# Estimates from a network trained on simulations (not first-principles results)

We ran ML-DFT-r2SCAN on Li₂AcCoS₄ [No. 121] and found that its energy separation between the two lowest conduction bands is 0.51 eV.
When CaVO₃Cl [No. 62] is calculated with ML-DFT-r2SCAN, the energy separation between the two lowest conduction bands is 0.00 eV.